None of the values below was calculated or measured; each is a machine-learned estimate of what the named method would yield. Some random noise has been added.

Next is the V_Zn defect in zinc-blende ZnS after capturing an interstitial Zr atom, where ML-estimated HSE06 puts the pairing energy (isolated neutral defects minus neutral pair, positive if bound) at 6.55 eV.
The relaxed work of separation (cost per unit area of detaching the film, with the impurity on the more favourable face) obtained with ML-estimated r2SCAN+rVV10 for TiN(001) on Ti-ended 312 MAX-type Ti3SiC2(0001) with an amount of P equivalent to 0.41 ML between them (remark: this method has passed no lab check, and failed one on pairs that react) is about 1.2 J/m2.
For the interface segregation energy (referenced to the dopant inside the semiconductor, negative if the best interface site attracts it) for Fe at an interstitial site in the interfacial region of Mo3Si/Si(110) (remark: an idealized interface), the ML-estimated r2SCAN value is -3.2 eV.
For Nb(110) on ZrO2(210) (polar orthorhombic hafnia structure) with Mn at a dose of 4.3e14 cm^-2 between them (remark: this method failed a lab check: a work of adhesion's change between two substrates), ML-estimated r2SCAN+rVV10 gives the relaxed separation work as 2.1 J/m².
The ML-estimated HSE06 value of the neutral binding energy (referenced to the two isolated neutral defects, positive if pairing is favoured) for a complex of interstitial Fe and an interstitial Hf atom at nearest-neighbour separation in rutile SnO2 is -0.35 eV.
Note that the ML-estimated HSE06 pairing energy (isolated neutral defects minus neutral pair, positive if bound) for a complex of Mn substituting for Hf and a single Hf vacancy at nearest-neighbour separation in hafnon, HfSiO4 is 2.0 eV.
Within ML-estimated HSE06, the complex binding energy (sum of the two neutral formation energies minus that of the neutral pair) for the first-neighbour pair formed by a single Ti atom replacing Zr and B at an interstitial site in monoclinic ZrO2 comes to 1.8 eV.
For Sb occupying one Ge site and Na occupying one Si site in adjacent positions in the SiGe, ordered as zinc blende (the real alloy is random) lattice, the binding energy (separated minus paired, all defects neutral) expected from ML-estimated HSE06 is about 2.1 eV.
As for TiAl(101) in contact with β-YF3-type YF3(010) across an interface containing an amount of S equivalent to 0.19 ML (remark: not checked against measurements), the interfacial work of separation (both surfaces relaxed, impurity retained by the one that binds it more strongly) with ML-estimated r2SCAN comes out at 0.07 J/m².
The short answer is that the ML-estimated r2SCAN segregation energy (energy change on moving the dopant from inside the semiconductor to its most stable interface site) for the amorphous SiO2/Ge(001) interface with an extra Li atom between lattice sites (remark: an idealized interface; a learned potential made the glass) is -3.2 eV.
Entry for an extra Zn atom between lattice sites adjacent to a single Cu interstitial in silicon: ML-estimated HSE06 pair binding energy (energy of the isolated neutral defects minus that of the neutral pair) = 0.4 eV.
This section concerns an overlayer of Sn(100) on KCl(001) (rock salt structure) with F at a dose of 1.2e15 cm^-2 at the buried interface (remark: this method failed a lab check: a work of adhesion's change between two substrates), whose interfacial work of separation in ML-estimated r2SCAN+rVV10 is about 0.29 J/m2.
If ML-estimated HSE06 is used for a single Nb interstitial directly beside Cl substituting for C in 4H-SiC, the resulting binding energy (energy released when two neutral defects form a neutral pair) is 1.9 eV.
For a substitutional Te atom and a single Nb interstitial in adjacent positions in the Si lattice (remark: all defects neutral), the defect-defect binding energy at the ML-estimated HSE06 level of theory is about 0.72 eV.
